Values estimated by a neural network

With ML-r²SCAN+rVV10, we obtain for C4H14I6As2Pb (P2_1/c) a hole mass of 0.6 m_e.